Output of a DFT surrogate (not calculations).

When non-crystalline 88.2SiO2–9.2TiO2–2.6Al2O3 (mol%) is calculated with ML-r²SCAN (remark: a learned potential made the glass), the estimated Eg including tail states is 3.73 eV. We ran an ML model of a calculation of effective masses (r2SCAN on HSE06's structure, without spin-orbit coupling) on NaSb4Mg2O4F9 (Cc, No. 9) and found that its direction-averaged hole mass is 6.9 mₑ. We ran ML-r²SCAN on the crystalline Ni3Ti/a-Al2O3 interface (remark: a learned potential made the glass) and found that its work of adhesion Wad for rigid separation is 2.98 J/m2. When a-P0.9Y0.1O2.4/4H-SiC is calculated with ML-r2SCAN with hybrid band edges (remark: a learned potential made the glass; this method failed a lab check), the conduction band discontinuity (P0.9Y0.1O2.4 relative to 4H-SiC) is 4.63 eV. We ran ML-r2SCAN+rVV10 with HSE06 band edges on P42/n Hf3Ge(100) on P2/c Lu2WO6(001) (remark: this method failed a lab check) and found that its Schottky barrier to the conduction band is 0.58 eV. We ran ML-r²SCAN on the largely disordered MgSr/a-ZrO2 interface (remark: a learned potential made the glass; this method failed a lab check) and found that its effective work function of the metal on the dielectric is 3.45 eV. When I in the Mo matrix (T = 900 K) is calculated with ML-r²SCAN, the free energy of grain boundary segregation is -1.69 eV. When a dilute Sc solute in Cu (Fm-3m) is calculated with ML-r²SCAN, the solution energy referenced to the solute's elemental chemical potential is 0.03 eV.